# Estimates from a network trained on simulations for materials that may not exist

- GaAs0.4375Sb0.5625/Zn0.625Cd0.375S0.125Se0.875 heterojunction, strained to MgS0.625Te0.375 (110): ML-HSE06+SOC (remark: this method failed a lab check) VBO (GaAs0.4375Sb0.5625 − Zn0.625Cd0.375S0.125Se0.875) 1.4 eV
- Si0.125Ge0.875/In0.0625Al0.9375As0.9375Sb0.0625 heterojunction, strained to Si0.5Ge0.5 (001): ML-HSE06+SOC (remark: this method failed a lab check) VBO (Si0.125Ge0.875 − In0.0625Al0.9375As0.9375Sb0.0625) 0.9 eV
- Si0.03125Ge0.96875/Si0.5Ge0.5 heterojunction, strained to Ge (001): ML-HSE06+SOC (remark: this method failed a lab check) VBO (Si0.03125Ge0.96875 − Si0.5Ge0.5) 0.3 eV
- Hg0.5Cd0.5Se/Zn0.5625Mg0.4375Te heterojunction, strained to In0.75Al0.25As (001): ML-HSE06+SOC (remark: this method failed a lab check) VBO (Hg0.5Cd0.5Se − Zn0.5625Mg0.4375Te) -0.3 eV
- In0.125Ga0.875N/Cd0.1875Zn0.8125O on ZnO(0001): ML-HSE06+SOC (remark: this method failed a lab check) VBO (In0.125Ga0.875N − Cd0.1875Zn0.8125O) 0.0 eV
- In0.375Ga0.625As0.0625Sb0.9375/In0.75Ga0.25As heterojunction, strained to In0.375Ga0.625Sb (110): ML-HSE06+SOC (remark: this method failed a lab check) VBO (In0.375Ga0.625As0.0625Sb0.9375 − In0.75Ga0.25As) 0.4 eV
- In0.4375Al0.5625As0.8125P0.1875/In0.4375Al0.5625As0.4375P0.5625 on InP(001): ML-HSE06+SOC (remark: this method failed a lab check) VBO (In0.4375Al0.5625As0.8125P0.1875 − In0.4375Al0.5625As0.4375P0.5625) 0.1 eV
- In0.5625Ga0.4375As/Ga0.4375Al0.5625As0.875P0.125 heterojunction, strained to In0.625Al0.375As (001): ML-HSE06+SOC (remark: this method failed a lab check) VBO (In0.5625Ga0.4375As − Ga0.4375Al0.5625As0.875P0.125) 0.1 eV
- CdTe/Hg0.5Cd0.375Mg0.125S0.5625Te0.4375 on ZnTe(001): ML-HSE06+SOC (remark: this method failed a lab check) VBO (CdTe − Hg0.5Cd0.375Mg0.125S0.5625Te0.4375) 0.5 eV
- InAs/Al0.75Ga0.25Sb heterojunction, strained to InP (001): ML-HSE06+SOC (remark: this method failed a lab check) VBO (InAs − Al0.75Ga0.25Sb) -0.4 eV
- AlP0.8125Sb0.1875/AlAs0.375P0.625 on InP(001): ML-HSE06+SOC (remark: this method failed a lab check) VBO (AlP0.8125Sb0.1875 − AlAs0.375P0.625) 0.3 eV
- GaP0.3125Sb0.6875/In0.25Ga0.75As heterojunction, strained to InAs (001): ML-HSE06+SOC (remark: this method failed a lab check) VBO (GaP0.3125Sb0.6875 − In0.25Ga0.75As) 0.2 eV
- Zn0.375Cd0.625Se/In0.6875Ga0.3125As0.5P0.5 heterojunction, strained to InP (001): ML-HSE06+SOC (remark: this method failed a lab check) VBO (Zn0.375Cd0.625Se − In0.6875Ga0.3125As0.5P0.5) -0.6 eV
- Si/Hg0.1875Zn0.5625Mg0.25S heterojunction, strained to GaAs (001): ML-HSE06+SOC (remark: this method failed a lab check) VBO (Si − Hg0.1875Zn0.5625Mg0.25S) 1.3 eV
- In0.3125Al0.625Ga0.0625As/In0.375Al0.5Ga0.125As heterojunction, strained to GaAs (110): ML-HSE06+SOC (remark: this method failed a lab check) VBO (In0.3125Al0.625Ga0.0625As − In0.375Al0.5Ga0.125As) -0.1 eV
- In0.25Al0.125Ga0.625As/MgS0.875Te0.125 heterojunction, strained to AlP (110): ML-HSE06+SOC (remark: this method failed a lab check) VBO (In0.25Al0.125Ga0.625As − MgS0.875Te0.125) 1.7 eV
- InSb/CdS on InAs(001): ML-HSE06+SOC (remark: this method failed a lab check) VBO (InSb − CdS) 2.0 eV
- In0.1875Ga0.8125As0.75P0.25/ZnS0.375Se0.625 heterojunction, strained to GaAs0.375P0.625 (001): ML-HSE06+SOC (remark: this method failed a lab check) VBO (In0.1875Ga0.8125As0.75P0.25 − ZnS0.375Se0.625) 1.1 eV
- In0.5Ga0.5P0.125Sb0.875/InAs0.25P0.625Sb0.125 heterojunction, strained to GaAs (001): ML-HSE06+SOC (remark: this method failed a lab check) VBO (In0.5Ga0.5P0.125Sb0.875 − InAs0.25P0.625Sb0.125) 0.9 eV
- In0.375Al0.25Ga0.375Sb/In0.5Al0.5As0.875Sb0.125 heterojunction, strained to InP (001): ML-HSE06+SOC (remark: this method failed a lab check) VBO (In0.375Al0.25Ga0.375Sb − In0.5Al0.5As0.875Sb0.125) 1.0 eV
- InAs/GaAs on GaAs(001): ML-HSE06+SOC (remark: this method failed a lab check) VBO (InAs − GaAs) 0.4 eV
- GaAs/In0.3125Al0.625Ga0.0625As heterojunction, strained to GaAs (001): ML-HSE06+SOC (remark: this method failed a lab check) VBO (GaAs − In0.3125Al0.625Ga0.0625As) 0.2 eV
- Si0.4375Ge0.5625/Al0.375Ga0.625As heterojunction, strained to GaAs (001): ML-HSE06+SOC (remark: this method failed a lab check) VBO (Si0.4375Ge0.5625 − Al0.375Ga0.625As) 0.5 eV
- In0.3125Ga0.6875As0.625P0.375/Hg0.5625Zn0.4375Se0.6875Te0.3125 heterojunction, strained to GaAs (001): ML-HSE06+SOC (remark: this method failed a lab check) VBO (In0.3125Ga0.6875As0.625P0.375 − Hg0.5625Zn0.4375Se0.6875Te0.3125) -0.3 eV